Approximate values: calculated results with some random noise added.

With approximate r2SCAN, the migration barrier (within the (0 0 1) plane) for Sn diffusing interstitially in ZnO (net charge +4) (remark: r2SCAN's barrier changed by +0.32 eV from the smaller supercell to the larger, so it may not be converged in the cell's size; In r2SCAN another form that isn't compact lies up to 0.3 eV below the one that the barrier counts from) is about 1.89 eV.
Modelling rhombohedral NaTlO2(10-11)/orthorhombic SiSe2(100) with approximate r2SCAN+rVV10, one finds that the work of separation is about 0.4 J/m².
For a pair made of Ti incorporated on the Ga sublattice and C incorporated on the O sublattice (Ti_Ga–C_O) in β-Ga2O3 (remark: the host may rearrange around C_O–Ti_Ga(+5); C_O–Ti_Ga(+5) may not be converged), we find the approximate HSE06 metastable transition level below conduction band (+5/+4) to be 1.9 eV.
Our approximate PBE0 estimate of the transition level above valence band (+1/-1) for F incorporated on the O sublattice (F_O) in wurtzite BeO (P6_3mc) is about 8.3 eV.
The approximate r2SCAN prediction for the top of the highest hop in which the guest moves of vacancy-assisted diffusion of substitutional Re on Ni sites in Ni is about 1.77 eV.
Here the binding energy (positive if they attract) (Fermi level at mid-gap) for a pair made of a Zn monovacancy and In incorporated on the Zn sublattice (V_Zn–In_Zn) in ZnO is given by approximate HSE06 as 1.1 eV.
The approximate r2SCAN+rVV10 prediction for the unrelaxed work of separation of a Pt(110) contact to GeSe monolayer (remark: the sheet didn't stay whole) is about 3.0 J/m².
The value we adopt for the approximate r2SCAN+rVV10 with HSE06 band edges hole barrier of a trigonal TiTe2(0001)/hexagonal GaN(0001)A stack (remark: this method failed a lab check: a barrier's change between two metals on one substrate) is 3.04 eV.
Our approximate r2SCAN+rVV10 estimate of the work of separation for Y2Si2O7(111) with an Ir(111) overlayer (remark: this method failed a lab check: a work of adhesion's change between two substrates) is about 1.38 J/m².
Within the approximate r2SCAN approximation, the unrelaxed work of separation for Ti3Ni in contact with a-Al2O3 (remark: a learned potential made the glass) takes the value about 4.3 J/m².
If you need the electron barrier from the lower sheet into the upper for PdSe2 on WSe2, approximate r2SCAN+rVV10 with HSE06 band edges gives -0.14 eV.
Using approximate r2SCAN, we find that the segregation energy (from the interior of Si) for thallium occupying germanium or silicon sites at the interface of silicon grown on (001)-oriented Si0.75Ge0.25 (1.66×10¹⁴ per cm²) (remark: the alloy is an ordered stand-in) is -0.11 eV.
The entry for a Ti3C2Cl2 contact to SnSe monolayer records the approximate r2SCAN+rVV10 unrelaxed work of separation as 0.8 J/m².
For a system consisting of Pb in place of Si at the interface of GaP on Si(001) (1.69×10¹⁴ per cm²), the approximate HSE06 shift of the band offsets (GaP less Si) is about 0.10 eV.
Next is Pt dissolved in W at 800 K, where approximate r2SCAN puts the free energy of segregation to grain boundaries at about -1.58 eV.
The approximate HSE06 functional places the transition level above valence band (-2/-3) for a pair made of a Ge monovacancy and F incorporated on the O sublattice (V_Ge–F_O) in argutite (GeO2) (remark: F_O–v_Ge can rearrange into a lower defect) at about 2.02 eV.
Checked the approximate HSE06 transition level above valence band (0/-1) for a pair made of a N monovacancy and F incorporated on the O sublattice (V_N–F_O) in sinoite (Si2N2O) (remark: F_O–v_N(0) can rearrange into a lower defect; F_O–v_N can rearrange into a lower defect) and got about 4.50 eV.
Here the migration barrier (along [0 0 1]) for Ni diffusing interstitially in zircon-type ZrSiO4 (net charge 0) is given by approximate HSE06 as about 0.01 eV.
